Neural-network predictions for known or invented materials (not first-principles results)

When CoPdCu3Ag3 (No. 160) is calculated with ML-r²SCAN, the G-modulus is 41.9 GPa.

When CuSi6Ge2Te9 (No. 143) is calculated with ML-r²SCAN+rVV10, the G-modulus is 15.0 GPa.

When V4InB4 (Immm) is calculated with ML-r²SCAN, the G-modulus is 149 GPa.

When Sc12SbTe4As (No. 62) is calculated with ML-r²SCAN, the G-modulus is 43.0 GPa.